Zr5Ti2BeGa6Si2 (Pmm2, No. 25) by ML-DFT-r2SCAN -> electron-phonon resistivity at 300 K 38 micro-ohm cm
Cr2N3 (10-12) (P63/mmc, No. 194) by ML-DFT (LDA) -> workfunction 4.9 eV
Lu3Ta/a-Al2O3 interface by ML-DFT-r2SCAN (remark: a learned potential made the glass) -> unrelaxed work of adhesion 4.1 J m-2
P63/m Ba4Ta2O9(10-10) on Cmcm BaPdS2(110) by ML-r²SCAN+rVV10 (remark: this method failed a lab check) -> ideal work of separation 0.7 J m-2
CaPtSn (210) (Pnma, No. 62) by ML-DFT-r2SCAN -> workfunction 3.6 eV
glassy Si27.8Mg9.8O56.9N5.6 by ML-DFT-r2SCAN (remark: a learned potential made the glass) -> energy of formation per atom -2.7 eV/atom
Mg2Cu3O5 (Immm) by ML-DFT-HSE06 -> predicted band gap 2.8 eV
MnN4GeB2 (I4/mcm, No. 140) by ML-DFT-r2SCAN -> bulk modulus B 163 GPa